Estimates from a network trained on simulations for real and hypothetical materials.

With ML-DFT-r2SCAN, we obtain for orthorhombic Co-Au compound Co5Au (space group Cmmm) a ρλ along the worst axis of 9.8 ×10⁻¹⁶ Ω m². Calculations on monoclinic Mg-Ti-Ag-Pt compound Mg26Ti4Ag3Pt10 (space group C2/m) with ML-DFT-r2SCAN yield a ρλ along the worst axis of 41.0 ×10⁻¹⁶ Ω m².